Estimates, from a fitted model

# ML-estimated elastic constant C33 [GPa]; ML-estimated polycrystalline shear modulus [gigapascals]; ML-estimated thermal conductivity κ [W m⁻¹ K⁻¹]; ML-estimated incompressibility [GPa]; ML-estimated Debye temperature Θ_D [K]
Ca1 Ru2 Si2 is 174 66 23.6 120 377
C2 Cu1 O6 Zn1 is 127 46.9 3.46 109 491
CuAs2O6 is 171 68 9.4 122 504
Na3 S2 is 59 16.5 2.75 31.7 340
BaTi0.45Mn0.55O3 [R-3m, no. 166] is 254 72 2.19 123 441
TeO0.4Na1.6 is 43.4 10.1 1.05 19.8 192
Ce4 Fe3 O15 Zr3 is 217 60 2.66 138 422
Ba1 Br1 C1 F2 is 40.4 11.6 1.17 26.5 187
Nd4Mg3O8 is 256 79 3.42 135 458
B2 Ge1 Mo5 is 397 139 22.0 272 484
Bi0.89La0.11FeO3 is 180 46.2 2.70 115 337
Cs3N [P63/mcm] is 23.1 3.41 0.75 9.6 82.4
Li17Te3Sn6 is 56 20.4 4.58 27.6 278
As5 Ge1 Tb1 is 107 29.0 1.99 58 263
GaNO4 [P3121] is 55 14.7 2.54 25.9 299
Pr0.97Dy0.03 [P63/mmc, no. 194] is 57 14.7 9.4 29.8 153